formula, space group, system, functional, remark, result
yttrium oxytungstate, "C2/c, monoclinic", -, ML-DD-RSH-CAM with spin-orbit coupling, -, predicted band gap 5.4 eV
Ba2LaMg2SbTe2O12, "F-43m, cubic", -, ML-r2SCAN, -, total (electronic + ionic) dielectric constant 29
film of rhombohedral PtTe(0001) on rhombohedral Bi2Te3(0001), -, -, ML-r²SCAN+rVV10 with HSE06 band edges, this method failed a lab check, barrier height Φ_Bn -0.5 eV
Sm3GdAl4O12, Pm, "neutral O vacancy, O-rich", ML-r2SCAN, -, defect formation enthalpy ΔH_f 6.9 eV
Ag2CdHfTeSe3, Cm, (010) surface, ML-RPBE, -, E_ad of H using RPBE 1.0 eV
crystalline HfTiN2/ZrO2 stack, -, -, ML-r2SCAN, a learned potential made the glass, rigid work of separation 2.6 J/m2
Ni2Si on 6H-SiC(0001), -, -, ML-r2SCAN, -, interfacial energy 1.9 J/m2
Li2Mg3AgF9, "P-6m2, hexagonal", -, ML-r2SCAN, -, rigidity modulus 39 GPa